Estimates, from a fitted model

Columns: ML-estimated Debye temperature [kelvins]; ML-estimated incompressibility [GPa]; ML-estimated melting point [kelvin]; ML-estimated elastic modulus E [GPa]
OSnMg: 325 68 1247 81
Al0.25Co1.75: 454 171 1573 202
B2Ti2Sb2OF2: 289 54 1260 83
CdAgB3Te6: 198 45.1 997 56
intermetallic CoPdFeGa: 313 172 1290 144
HoNbS4 (C2/c): 291 81 1590 80
intermetallic Ho3Co2.06Mg1.94: 226 55 973 63
zirconium titanium oxide Zr4Ti2O: 288 123 1674 143
LaNi2Ga2: 228 91 1289 76
intermetallic HfRu2: 311 243 2343 213
F2: 157 4.01 78.0 8.9
Na5Ca15Sb2As9: 306 41.8 1541 64
Nb0.8Ni0.5Co0.5Sb: 319 136 1447 169
Ga2Sn2Ir3: 243 166 1410 152
scandium chromium phosphide ScCrP: 515 123 2001 211
Mn3SiN: 507 142 1473 233
NaPdS: 255 55 1074 57
Pd5GaAs: 316 155 1378 168
barium calcium copper phosphide Ba0.03Ca0.97Cu1.86P2: 347 84 1433 129
TaHfNbV: 217 142 1949 113
Ga0.13Fe0.87: 399 142 1453 183
intermetallic Pd0.95Al0.05: 277 192 1728 132
HfAg: 259 125 1689 152
Si0.65Al0.35Te: 208 26.1 1000 39.5